{"formula": "In0.875Al0.125P/Al0.0625Ga0.9375As0.6875Sb0.3125 interface grown on InP(001)", "xc": "ML-HSE06 with spin–orbit coupling", "remark": "this method failed a lab check", "conduction band offset ΔE_c (positive if lower in In0.875Al0.125P) [eV]": -0.1}